ML estimates for known or invented materials (not first-principles results).

With ML-r²SCAN, we obtain for Zr4Zn6CoOs (R-3m) a bulk modulus K of 135 GPa.
Calculations on ordered Hg0.5Cd0.5Se (I-42d) with ML-r²SCAN+rVV10 yield a bulk modulus K of 54 GPa.